# Learned estimates of DFT results for real and hypothetical materials (not calculations)

## Cu16Fe7InGe8Te32 (I-42m)
ML-DFT (r2SCAN) results
formation energy per atom: -0.12 eV per atom

## ScTiRh2SbTe (P2_1/m)
ML-DFT (r2SCAN) results
incompressibility: 130 GPa

## Nb4AuC2Se (P-6m2)
ML-DFT (r2SCAN) results
shear modulus G: 91 GPa

## InAs/In0.4375Al0.5Ga0.0625As0.25Sb0.75 on GaSb(001)
ML-HSE06 + SOC results
remark: this method failed a lab check
valence band offset (InAs relative to In0.4375Al0.5Ga0.0625As0.25Sb0.75): -0.35 eV

## AuPb3/AlN(10-10) metal-semiconductor junction
ML-DFT (r2SCAN) results
interfacial energy γ: 2.02 J/m^2

## PdS2(001) on Bi2O2Se(101), coincidence cell 2
ML-r²SCAN+rVV10 with HSE06 band edges results
valence band offset (PdS2 relative to Bi2O2Se): -0.18 eV

## C6H6ClN3 (P2_1/c)
ML-hybrid DFT (HSE06) results
estimated VBM–CBM gap: 4.07 eV

## Bi2ZnO4 (R3m)
ML-r²SCAN and r²SCAN+rVV10 results
high-frequency dielectric constant: 5.68

## La3Sc3ZnGa2Sb9 (Cm)
ML-r²SCAN+rVV10 results
formation energy per atom: -0.90 eV per atom

## La6Zr3Ta4N15 (P-3m1)
ML-DFT (r2SCAN) results
shear modulus G: 115 GPa

## SrInSi2PbSe4 (P1), neutral selenium-site vacancy (V(Se)), Se-rich
ML-r²SCAN+rVV10 results
energy of formation: 2.40 eV

## bcc vanadium, dilute Pt dopant
ML-DFT (r2SCAN) results
dissolution energy from the elemental solute: -2.25 eV